## BeAg2GeS4 [#82]
ML-r²SCAN+rVV10 results
predicted band gap: 2.0 eV

## Ag9Cu2Zn4La5 [#1]
ML-r2SCAN results
predicted band gap: 0.0 eV